TaNb2B4 in Immm was studied in ML-r²SCAN, where its reflectance (633 nm) equals 54 %.